{"compound": "largely disordered MgSr/a-HfO2 stack, with 7 interfacial O atoms per nm²", "method": "ML-r2SCAN", "remark": "a learned potential made the glass", "work per unit area to separate the interface without relaxation [J/m^2]": 3.30}